Machine-learning estimates, not calculations

Crystal & System & Functional & Result \\
\hline
baddeleyite-type HfO2 & substitutional Ta on the Hf site paired with Nb on the Hf sublattice at nearest-neighbour distance & surrogate HSE06 & binding energy when E_F lies at the conduction band's bottom -0.07 eV \\
germanium & complex of an Al_Ge substitution and substitutional In on the Ge sublattice & ML-predicted HSE06 & energy released by the reaction Al_Ge(-1) + In_Ge(-1) + 2 h⁺ → Al_Ge–In_Ge(0) -0.12 eV \\